Estimated by a model fitted to DFT

* Fm-3m Cu(100) on Pm-3m KMgF3(110): surrogate r²SCAN+rVV10 (remark: this method failed a lab check: work of separation) ideal work of separation (W_sep) 0.51 J/m²
* Pmmn Cu3Al(100) on Pm-3m LaB6(111): surrogate r²SCAN+rVV10 ideal work of separation (W_sep) 1.93 J/m²